Surrogate-model predictions for known or invented materials (not first-principles results).

Calculations on K10Zr5Pb5Se8S12 (I41/amd) with ML-r2SCAN+rVV10 yield a stiffness matrix element C44 of 14.0 GPa.

With ML-r2SCAN+rVV10, we obtain for LaAgBi2 (P4/nmm) a mean atomic volume of 28.0 Å³/atom.